* orthorhombic ScAlFe$_{12}$Cu$_{10}$ (#65): ML-DFT-r2SCAN resistivity at 300 K 15 μΩ cm
* tetragonal CoPd$_{2}$ (#139): ML-DFT-PBEsol resistivity at 300 K 2.8 μΩ cm
* trigonal HfTi$_{3}$Ga$_{2}$BiSb$_{2}$P (#164): ML-DFT-r2SCAN resistivity at 300 K 54 μΩ cm
* zeta-Fe2N-type ditungsten carbide: ML-DFT-r2SCAN resistivity at 300 K 36 μΩ cm